formula & symmetry & system & functional & remark & result \\
\hline
amorphous Si0.63Sc0.15Al0.13La0.09O1.298N0.345 & - & - & ML-r2SCAN & a learned potential made the glass & estimated gap with tail states 3.40 eV \\
amorphous Si0.59Y0.32Sc0.09O1.49N0.203 & - & - & ML-r2SCAN & a learned potential made the glass & estimated gap with tail states 3.90 eV \\
amorphous SiO2/HfO2 stack with an oxide layer whose cations are 50% indium and 50% ytterbium & - & - & ML-r2SCAN & a learned potential made the glass; this method failed a lab check; the HfO2 is largely crystalline & threshold voltage shift -0.173 V \\
orthorhombic CaPt2Ti3 & Cmmm & - & ML-r2SCAN & - & estimated bandgap 0.00 eV \\
trigonal In2NTi6 & P-3m1 & - & ML-PBEsol & - & bulk modulus B 132 GPa \\
monoclinic C6H13NO4 & P2/c & (010) slab, from the bulk band edges & ML-r2SCAN & - & valence band maximum below the vacuum level 6.05 eV \\
ZnBe2Te3 & Cc & - & ML-r2SCANh & - & total (electronic + ionic) dielectric constant 8.7 \\
monoclinic As3Fe3MgO13 & P2_1/m & - & ML-r2SCAN+U & - & effective mass of a hole (m*h) 4.7 m_0 \\
ZrO2 with a largely disordered Zn3Ga overlayer & - & - & ML-r2SCAN & a learned potential made the glass & unrelaxed Wad 0.90 J/m2 \\
LaPb3(100)/Ca2PI(0001) stack & - & - & ML-r2SCAN+rVV10 with HSE06 band edges & this method failed a lab check & n-SBH 0.60 eV \\
triclinic Ca8Ge7MoO24 & P-1 & (101) slab & ML-r2SCAN & - & valence band maximum below the vacuum level 4.01 eV \\
amorphous Zn0.82Al0.13Y0.05O0.793N0.198 & - & - & ML-r2SCAN with HSE06's shift & a learned potential made the glass; this method failed a lab check & estimated Tauc gap energy ET 2.36 eV \\
Al & - & isolated Y impurity & ML-r2SCAN & - & solution enthalpy referenced to the pure solute element -0.67 eV \\
amorphous 35La2O3–54SiO2–10.9Al2O3 (mol%) & - & - & ML-r2SCAN & a learned potential made the glass & estimated gap with tail states 4.47 eV \\
tetragonal Au12Ir12Mo3Sc3V2 & I-4m2 & - & ML-r2SCAN & - & formation energy per atom -0.35 eV atom⁻¹ \\
amorphous 48.3Al2O3–18.3La2O3–33.3SiO2 (mol%) & - & - & an ML model of a learned potential & - & ρ 3.69 g cm⁻³ \\